Within ML-HSE, the (11-1) surface of NaPd(SO4)2 [C2/m] (from the bulk band edges) is found to have an IP of 8.94 eV. Within ML-HSE, the (100) surface of CrMoO6 [Pnma] (from the bulk band edges) is found to have an IP of 9.54 eV. Within ML-r²SCAN, Ba₃P₃O₁₀Br [P2₁2₁2₁] is found to have an isotropic average of the lattice thermal conductivity tensor at 300 K without isotopic disorder (phonon Boltzmann equation, r2SCAN meta-GGA) of 0.79 W/m·K. CaZr0.25Ti0.75O3/KNbO3 on SrTiO3(001) was studied in an ML model of a dielectric-dependent hybrid+SOC (remark: this method failed a lab check), where its conduction band offset ΔE_c (positive if lower in CaZr₀.₂₅Ti₀.₇₅O₃) equals -1.03 eV. Within ML-r²SCAN+rVV10 with HSE06 band edges, the IrO₂ (100)/AgGaS₂ (110) interface (remark: this method failed a lab check) is found to have an n-type barrier height of 1.20 eV. cubic ZnS (110) deposited on CsF (100) was studied in ML-r²SCAN+rVV10 (remark: this method failed a lab check), where its work of separation W_sep equals 0.28 J/m2. a SnSe₂ (0001)/NdPdBi (110) stack was studied in ML-r²SCAN+rVV10 with HSE06 band edges (remark: 4f levels left out), where its valence band offset ΔE_v (positive if lower in NdPdBi) equals -1.14 eV. Within ML-r²SCAN, the (001) surface plane of HfCu₄Al₈ [I4/mmm] is found to have a specific surface energy of 1.36 J/m2. The (010) surface plane of Sr₃Ag₃Zn₂ [Cmcm] was studied in ML-RPBE, where its H adsorption energy (RPBE) equals -0.18 eV. Within ML-r²SCAN, quasi-harmonic to first order, Ca₂TiS₄ [Pbam] is found to have a direction-averaged linear expansion coefficient α_L(300 K) computed with the r2SCAN functional of 19.6 ×10⁻⁶ K⁻¹. Cmcm ZrSi(010) on Pnma YF3(010) was studied in ML-r²SCAN+rVV10 with HSE06 band edges (remark: this method failed a lab check), where its n-type barrier height equals 3.33 eV. Within ML-r²SCAN with HSE06 band edges, a tin atom occupying an antimony lattice site in BaSb₂B₂O₇ [R32] (in the growth that favours it most) (remark: further charges may be stable) is found to have a formation energy with the Fermi level at midgap of 1.75 eV. A neutral gallium vacancy defect in YGaC [Cmcm] (Ga-rich) was studied in ML-r²SCAN+rVV10, where its formation energy E_f equals 1.92 eV. Within ML-G0W0 with spin-orbit coupling, CsNaGeSn₅As₆ [P2₁/m] is found to have a predicted energy gap of 1.15 eV. HfPd [P4/mmm] was studied in ML-r²SCAN, where its average linear thermal expansivity at T = 300 K equals 10.0 ×10⁻⁶ K⁻¹. The (10-12) surface plane of ZrSn₂Se₆ [P-31m] was studied in ML-r²SCAN+rVV10, where its specific surface energy equals 0.33 J/m2. The (0001) surface plane of La₂ZnSi₃ [P-6m2] was studied in ML-r²SCAN, where its energy of adsorption of NH₃ (r²SCAN meta-GGA) equals -0.97 eV. Within ML-r²SCAN+rVV10 with HSE06 band edges, a GdInO₃ (11-20)/KPrO₂ (0001) stack (remark: 4f levels left out) is found to have a valence band offset ΔE_v (positive if lower in KPrO₂) of -2.30 eV. Within ML-r²SCAN, the (010) surface plane of YMg₃Rh [Cmcm] is found to have a specific surface energy of 0.86 J/m2. a-SiO₂ with a ZrCr metal gate was studied in ML-r²SCAN (remark: a learned potential made the glass; this method failed a lab check), where its effective work function equals 3.58 eV. Within ML-HSE, Pb2(PO4)I [P21/c] is found to have a predicted energy gap of 3.77 eV. amorphous SnO₂–In₂O₃–ZnO–Y₂O₃ (42.6 mol% SnO₂, 16.8 mol% In₂O₃, 28.4 mol% ZnO, 12.3 mol% Y₂O₃) was studied in ML-r²SCAN (remark: a learned potential made the glass), where its low-frequency dielectric constant equals 16.0. Within ML-r²SCAN with HSE06's shift, amorphous Ba70Si30 oxide (remark: a learned potential made the glass; this method failed a lab check) is found to have a predicted Tauc band gap of 4.79 eV. Within ML-r²SCAN with HSE06 band edges, an oxygen vacancy defect in Mg₂CdSeO₂ [Cmc2₁] (remark: further charges may be stable) is found to have a (0/1-) CTL above the VBM of 3.18 eV. Within ML-r²SCAN+rVV10 with HSE06 band edges, Pm on Cd's site in MgCd2O2S [Cmc21] (remark: further charges may be stable; 4f levels left out) is found to have a (1+/0) CTL above the VBM of 2.19 eV. Within ML-r²SCAN, amorphous SiO2/HfO2 with an oxide layer of In, at 10.9×10¹⁴ cations/cm² (remark: a learned potential made the glass; this method failed a lab check; the HfO2 is largely crystalline) is found to have a ΔV_th of -0.168 V. BaCaCdSnF10 [P212121] was studied in ML-r²SCAN, quasi-harmonic to first order, where its direction-averaged linear expansion coefficient α_L(300 K) computed with the r2SCAN functional equals 18.2 ×10⁻⁶ K⁻¹. Within ML-PBE0, a fluorine atom occupying an oxygen lattice site in Ba₃Ca₂Ta₃V₂In₅O₂₅ [P2₁/c] (remark: further charges may be stable) is found to have a (0/1-) CTL above the VBM of 4.06 eV. O₂Zn₁₁ [Pm-3] was studied in ML-r²SCAN+rVV10, where its modulus of elasticity in shear equals 53 GPa. C14H9BrO3S [P21] was studied in ML-r²SCAN and r²SCAN+rVV10, where its ε(0) equals 3.97. Within ML-r²SCAN+U, the (0001) surface plane of NiPd(SeO₄)₂ [P-3m1] (from the bulk band edges) is found to have an IP of 6.98 eV. Lu₂Zr₂O₇ [Fd-3m] was studied in ML-r²SCAN, averaged at 300 K, over all directions, where its average effective mass of holes equals 1.38 m₀.